Read every value below as a machine-learned estimate of what the stated method would give, not as a calculation or measurement. Some random noise has been added.

As for the first-neighbour pair formed by O substituting for C and Be substituting for Si in 3C-SiC, the pair binding strength (energy by which the neutral pair lies below its separate neutral constituents) with ML-predicted HSE06 comes out at about 4.3 eV.
Q: What is the ML-predicted HSE06 defect-pair binding energy for one Bi atom in place of a host Si atom paired with Pd on the Ge sublattice at nearest-neighbour distance in SiGe (F-43m) (remark: all defects neutral)? A: about 1.6 eV.
If ML-predicted r2SCAN+rVV10 is used for Pb(001) on TiO2-ended cubic perovskite-type SrTiO3(001) with 1.89 ML of S where the two meet (remark: this method failed a lab check: a work of adhesion's change between two substrates), the resulting relaxed separation energy per unit area is 0.3 J/m2.
Property: neutral-pair binding energy (positive when the pair is more stable than its separate neutral parts); system: the 1NN complex of an added Li atom on top of the layer with substitutional Au on the W site in monolayer WSe2; ML-predicted HSE06 value: 1.75 eV.
Method: ML-predicted HSE06; property: defect-defect binding energy; structure: interstitial Fe and an interstitial Ti atom on neighbouring sites in 4H-SiC (remark: all defects neutral); value: 2.3 eV.
Our ML-predicted r2SCAN+rVV10 estimate of the relaxed separation work for the interface between W(110) and rhombohedral trifluoride-type AlF3(01-12) containing 2.8 atoms of N per square nanometre (remark: this method failed a lab check: a work of adhesion's change between two substrates) is 0.9 J/m2.
This section concerns substitutional Si on the C site paired with Al at a site normally held by C at nearest-neighbour distance in C, whose pair dissociation energy (energy needed to split the neutral pair into isolated neutral defects) in ML-predicted HSE06 is 0.0 eV.
The film-substrate work of separation (including relaxation, with the impurity remaining on the surface where it is more stable) for Pd(001) in contact with MgO(110) (rock salt structure) across an interface containing 14.1 atoms of C per square nanometre (remark: this method failed a lab check: a work of adhesion's change between two substrates), according to ML-predicted r2SCAN+rVV10, is about 2.0 J/m².
Turning to the complex formed when N at an interstitial site joins a vacancy with two Te on neighbouring lattice sites in Si (Fd-3m), the ML-predicted HSE06 trapping energy (energy released when the neutral cluster binds one more neutral interstitial) amounts to 2.4 eV.
Evaluating the neutral binding energy (referenced to the two isolated neutral defects, positive if pairing is favoured) for the Mo_Ge substitutional defect as a nearest neighbour of Mo on a host lattice site in germanium with ML-predicted HSE06 gives about 1.7 eV.
Turning to an interstitial W atom added to a vacant site bordered by three In in substitutional positions in Si, the ML-predicted HSE06 trap binding energy (last interstitial only, all species neutral, positive if trapped) amounts to 1.8 eV.
The ML-predicted HSE06 data give the pair dissociation energy (energy needed to split the neutral pair into isolated neutral defects) for the nearest-neighbour pair of a single N atom replacing O and the C interstitial in Hf0.5Zr0.5O2 in hafnia's polar orthorhombic form, with Hf and Zr in alternate (001) planes as 3.19 eV.
For the binding energy (neutral pair relative to its separate neutral parts, positive if bound) of substitutional Au on the Al site next to substitutional Br on the As site in zinc-blende AlAs, ML-predicted HSE06 yields 2.8 eV.
The binding energy (energy released when two neutral defects form a neutral pair) obtained with ML-predicted HSE06 for Cu substituting for Hf paired with P on the O sublattice at nearest-neighbour distance in hafnon, HfSiO4 is about 5.3 eV.
ML-predicted r2SCAN work of separation for Rh(111) on calcite-type CaCO3(10-14) with 10.0 atoms of P per square nanometre between them (remark: not checked against measurements): 0.1 J/m2.
Within ML-predicted r2SCAN, the segregation energy for the Fe_i defect at the junction of amorphous Zr0.9Y0.1O1.95 and Si(001) (remark: an idealized interface; a learned potential made the glass) comes to about 0.0 eV.
